Machine-learning estimates, not calculations

surrogate HSE06 gives a complex of a Ga atom occupying an Al site and Li on the Al site in alpha-Al2O3 (space group R-3c) a fixed-charge binding energy (q = +1) of 0.05 eV. ML-HSE06 predicts that a V_Ga vacancy next to a Na atom at an interstitial site in zinc-blende GaSb has a binding energy (positive if they attract) (Fermi level at the valence band's top) of 0.51 eV.